formula	space group	case	method	remark	result
SnSe(010) [Cmcm]/cubic Ge(100) stack, lattice match 3	-	-	ML-r²SCAN+rVV10 with HSE06 band edges	-	valence-band edge of the film above that of the substrate -0.40 eV
Lu6Sc5AlO18	Cm, monoclinic	-	ML-DFT (r2SCAN)	-	formation enthalpy -3.77 eV atom⁻¹
non-crystalline In0.79Zn0.13Sn0.08O1.475	-	-	ML-r²SCAN+rVV10	a learned potential made the glass	elastic modulus (E) 109 GPa
CoAl/GaN(10-10) contact	-	-	ML-r²SCAN with HSE06 band edges	this method failed a lab check	n-SBH 0.89 eV
Pt7Cu/AlGaSb2(110) contact	-	-	ML-r²SCAN with HSE06 band edges	this method failed a lab check	n-SBH 0.50 eV
orthorhombic LaFeO3(100) grown on monoclinic ScAl3N4(010) [wurtzite (11-20)]	-	-	ML-r²SCAN+rVV10	this method failed a lab check	work of separation per unit area 2.20 J m⁻²
non-crystalline Mg0.75Si0.2Sc0.05OxNy (N/(N+O) = 0.1)	-	-	an ML model of a learned potential	-	mass density ρm 2.92 g/cm^3
ErH2 on β-Ga2O3(100)	-	-	ML-r²SCAN with HSE06 band edges	this method failed a lab check; 4f levels left out	n-SBH 0.02 eV
bcc Ta(110)/c-BN(110) interface	-	-	ML-r²SCAN+rVV10 with HSE06 band edges	this method failed a lab check	n-SBH 3.06 eV
TlIn2Pb	P4/mmm, tetragonal	-	ML-r²SCAN+rVV10	-	Drude plasma frequency 8.33 eV
BaMg5Y2	Immm	(110) surface	ML-DFT (r2SCAN)	-	E_vac − EF 2.83 eV
Pnma NiSi(001) on Ia-3 Lu2O3(110)	-	-	ML-r²SCAN+rVV10 with HSE06 band edges	this method failed a lab check	n-SBH 1.50 eV
Y2Zr2S7	Imm2, orthorhombic	-	ML-DFT (r2SCAN)	-	electron effective mass 0.63 mₑ
CuPtSbS3	P2_12_12_1, orthorhombic	-	ML-DFT (r2SCAN)	-	modulus of elasticity in shear 29.1 GPa
Ba2GdY3Zn2O10	Pm, monoclinic	-	ML-r²SCAN+U	-	bulk modulus B0 126 GPa
amorphous Al53Hf28Zr19 oxynitride with 43% N	-	-	ML-r²SCAN+rVV10	a learned potential made the glass	elastic modulus (E) 164 GPa
a-HoO1.09N0.27 gate dielectric on Si	-	-	ML-r²SCAN with hybrid band edges	a learned potential made the glass; this method failed a lab check; 4f levels left out	conduction-band edge of the insulator above that of the semiconductor 1.21 eV
Ca2AlGeSb	P2_1/m, monoclinic	-	ML-hybrid DFT (HSE06)	-	estimated band gap 0.30 eV
CsPr(SO4)2	Pnna	(100) surface, from the bulk band edges	ML-DFT (r2SCAN)	4f levels left out	VBM depth below vacuum 7.57 eV
gadolinium fluoride	F222, orthorhombic	(001)-oriented surface	ML-DFT (r2SCAN)	-	surface energy γ 0.71 J m⁻²
Ca3NiTi4O12	R3, rhombohedral	-	ML-DFT (r2SCAN)	-	estimated band gap 2.36 eV
Nb3B4Mo3	P4/mbm, tetragonal	(101)-oriented surface	ML-DFT (r2SCAN)	-	surface energy γ 3.23 J m⁻²
crystalline HfNbC2 gate electrode on a-ZrO2	-	-	ML-DFT (r2SCAN)	a learned potential made the glass; this method failed a lab check	metal gate effective work function 3.93 eV
LiAlO2(100)/Pt3Sn(111) interface	-	-	ML-r²SCAN+rVV10 with HSE06 band edges	-	n-SBH 3.02 eV
SnCaLaBiO6	P-1, triclinic	(001)-oriented surface	ML-DFT (r2SCAN)	-	surface energy γ 0.83 J m⁻²
SrZnGe	P6_3/mmc, hexagonal	-	ML-DFT (r2SCAN)	-	intrinsic resistivity at 300 K 72 μΩ cm
Ba(ClO3)2·H2O	P2_1/c, monoclinic	-	ML-r²SCAN0	-	static k value 5.95
ThSi3	R-3m	(0001) surface	ML-DFT (r2SCAN)	-	surface energy γ 0.84 J m⁻²
Ca4Y4GaAsO14	P-3	-	ML-r²SCAN0	-	static k value 16.5
Ge4Se3S	P-1, triclinic	-	ML-r²SCAN+D4	-	direction-averaged phonon thermal conductivity of the isotopically pure crystal at room temperature from the Boltzmann transport equation with r2SCAN 4.0 W/m-K
Sc3Si5/N-terminated diamond(001) contact	-	-	ML-DFT (r2SCAN)	-	energy per unit interface area 1.76 J m⁻²
LiCeS2	R-3m, rhombohedral	(10-14)-oriented surface	ML-DFT (r2SCAN)	-	VBM depth below vacuum 3.47 eV